These calculated values have been blurred a little, so none is exact.

The approximate r²SCAN+rVV10 with HSE06 band edges Schottky barrier height for electrons for the PbWO$_4$(101)/Cr(110) interface is 1.75 eV.
We report the approximate r2SCAN ΔE$_m$ for 3D migration for Pt migration by the vacancy mechanism in Al (Fm-3m, fcc, on Al's site, paired with a vacancy of Al) as about 1.28 eV.
Modelling the CdS(10$\bar{1}$0)/Tl interface (remark: this method failed a lab check: a barrier's change between two contacts on one III–V crystal; this method failed a lab check: a barrier's change between two nitrides or other such compounds on Si or Ge) with approximate r²SCAN with HSE06 band edges, one finds that the Schottky barrier height for holes is 1.41 eV.
For vanadium migration by the interstitial mechanism in TiO2 (I41/amd, anatase, charge +5), the approximate HSE06 ΔE$_m$ for 3D migration is 2.1 eV.
Result for SmSF(001) (P4/nmm) on a Ca$_4$Sb$_2$O(001) (I4/mmm) substrate (remark: 4f levels left out), approximate r²SCAN+rVV10 with HSE06 band edges level, conduction band offset E$_c$(SmSF) − E$_c$(Ca$_4$Sb$_2$O): about -1.23 eV.
The approximate r2SCAN result for the energy to transfer the dopant from the Si$_{0.75}$Ge$_{0.25}$ interior to the interface of interstitial Cu at the Si/Si$_{0.75}$Ge$_{0.25}$(001) interface (0.83×10¹⁴ per cm²) (remark: the alloy is an ordered stand-in) is about -0.09 eV.
For the nitrogen–vacancy pair in diamond-cubic Ge (Fd$\bar{3}$m), the pair binding energy for neutral pair from neutral constituents (isolated defects minus complex) expected from approximate HSE06 is about 2.13 eV.
